AgLaBa₂ [P4mm, no. 99]; ML-r²SCAN; intraband plasma frequency: 2.12 eV
GaNi₅Se₂ [P1̄, no. 2]; ML-r²SCAN+rVV10; intraband plasma frequency: 2.51 eV
TaCuIr2 [P4/mmm]; ML-r²SCAN; intraband plasma frequency: 4.53 eV
VSc₃Si₂Ge [Pmn2₁, no. 31]; ML-r²SCAN; intraband plasma frequency: 1.59 eV